Estimated by a model fitted to DFT

At the ML-r2SCAN+rVV10 level, orthorhombic Ag₂BaSnSe₄ (010) grown on monoclinic As₂Te₃ (001) shows a work of separation W_sep of 0.26 J m⁻².
According to ML-r2SCAN+rVV10, cubic YPt₂ (100) grown on tetragonal Cr₅B₃ (001) has a work of separation W_sep of 4.07 J m⁻².
At the ML-r2SCAN+rVV10 level, cubic CaF₂ (111) grown on monoclinic BiVO₄ (111̄) shows a work of separation W_sep of 0.45 J m⁻².
At the ML-r2SCAN+rVV10 level, cubic Cu₃NbSe₄ (110) grown on monoclinic LaTaO₄ (100) shows a work of separation W_sep of 0.76 J m⁻².
At the ML-r2SCAN+rVV10 level, rhombohedral Sb (0001) grown on W (100) [Im3̄m] shows a work of separation W_sep of 2.77 J m⁻².
At the ML-r2SCAN+rVV10 level, P-3m1 TiSe2(0001) on P63mc KSnAs(10-10) (remark: this method failed a lab check: work of separation) shows a work of separation W_sep of 0.61 J m⁻².
At the ML-r2SCAN+rVV10 level, orthorhombic CaAg (001) grown on orthorhombic LaInO₃ (100) (remark: this method failed a lab check: work of separation) shows a work of separation W_sep of 1.72 J m⁻².
At the ML-r2SCAN+rVV10 level, hexagonal Ta₄AlC₃ (0001) grown on tetragonal CuAlSe₂ (101) (remark: this method failed a lab check: work of separation) shows a work of separation W_sep of 2.22 J m⁻².
According to ML-r2SCAN+rVV10, cubic ZnS (110) grown on cubic Rb₂S (110) has a work of separation W_sep of 0.73 J m⁻².
According to ML-r2SCAN+rVV10, P-3m1 Co2AlSi2(11-20) on Pnma Pt2Ge3(100) has a work of separation W_sep of 2.74 J m⁻².
According to ML-r2SCAN+rVV10, I4/mmm SnF4(001) on R-3m RbLuS2(0001) has a work of separation W_sep of 0.41 J m⁻².
According to ML-r2SCAN+rVV10, orthorhombic GdAlO₃ (100) grown on cubic MgSc₂S₄ (110) has a work of separation W_sep of 1.21 J m⁻².
At the ML-r2SCAN+rVV10 level, cubic Na (100) grown on cubic ScNiSb (110) (remark: this method failed a lab check: work of separation) shows a work of separation W_sep of 1.08 J m⁻².
According to ML-r2SCAN+rVV10, I41md NbP(001) on I4/mcm Mo5Si3(100) has a work of separation W_sep of 4.57 J m⁻².
According to ML-r2SCAN+rVV10, a Zn (0001) coating on Ga-terminated Ti₂GaC (0001) (remark: this method has passed no lab check, and failed one on pairs that react) has a work of separation W_sep of 1.72 J m⁻².
According to ML-r2SCAN+rVV10, orthorhombic SrSn (001) grown on tetragonal Cu₂CdSiTe₄ (001) (remark: this method failed a lab check: work of separation) has a work of separation W_sep of 0.94 J m⁻².
According to ML-r2SCAN+rVV10, tetragonal SrWO₄ (001) grown on cubic AlAs (110) has a work of separation W_sep of 0.75 J m⁻².
According to ML-r2SCAN+rVV10, hexagonal Cd (0001) grown on monoclinic Ca₃V₂O₈ (201) (remark: this method failed a lab check: work of separation) has a work of separation W_sep of 0.51 J m⁻².
At the ML-r2SCAN+rVV10 level, a Sr (111) coating on CaO (110) (remark: this method failed a lab check: a work of adhesion's change between two substrates) shows a work of separation W_sep of 1.1 J m⁻².
According to ML-r2SCAN+rVV10, P4/mmm MnPt(001) on Pnma LaAsTe(001) (remark: this method failed a lab check: work of separation) has a work of separation W_sep of 2.04 J m⁻².
At the ML-r2SCAN+rVV10 level, P63/mmc PtSn(10-11) on I4/mmm Ba2ZrO4(001) (remark: this method failed a lab check: work of separation) shows a work of separation W_sep of 1.07 J m⁻².
According to ML-r2SCAN+rVV10, P63/mcm Zr5Al3C(0001) on Fm-3m Rh(111) has a work of separation W_sep of 4.87 J m⁻².
According to ML-r2SCAN+rVV10, orthorhombic Y₃TaO₇ (100) grown on cubic Ca₂Ta₂O₇ (110) has a work of separation W_sep of 1.32 J m⁻².
According to ML-r2SCAN+rVV10, cubic LiGa (111) grown on hexagonal Dy (101̄0) has a work of separation W_sep of 1.7 J m⁻².
According to ML-r2SCAN+rVV10, cubic InSb (100) grown on orthorhombic CaBr₂ (010) has a work of separation W_sep of 0.23 J m⁻².
At the ML-r2SCAN+rVV10 level, Pnnm CuSe2(010) on R-3m B13C2(0001) shows a work of separation W_sep of 1.96 J m⁻².
At the ML-r2SCAN+rVV10 level, orthorhombic LaRh (010) grown on tetragonal Hf₂Ge (211) shows a work of separation W_sep of 2.45 J m⁻².
At the ML-r2SCAN+rVV10 level, cubic Ir (110) grown on cubic PbTe (100) (remark: this method failed a lab check: work of separation) shows a work of separation W_sep of 2.41 J m⁻².
At the ML-r2SCAN+rVV10 level, orthorhombic YGe₃ (010) grown on hexagonal YSi₂ (101̄0) shows a work of separation W_sep of 2.16 J m⁻².
At the ML-r2SCAN+rVV10 level, a Pt₃Sn (111) coating on ZrN (110) (remark: this method has passed no lab check, and failed one on pairs that react) shows a work of separation W_sep of 3.38 J m⁻².
According to ML-r2SCAN+rVV10, TiSi₂ (010) [Fddd] grown on trigonal GeO₂ (101̄1) (remark: this method failed a lab check: work of separation) has a work of separation W_sep of 1.69 J m⁻².
At the ML-r2SCAN+rVV10 level, Pnma PdGe(101) on P63/mmc Re(10-11) shows a work of separation W_sep of 3.96 J m⁻².